Estimates for ideal, clean interfaces

According to ML-predicted r2SCAN+rVV10, the TbTe(100)/In4Te3(010) interface (remark: this method failed a lab check: work of separation) has a work of separation of 0.48 J/m^2.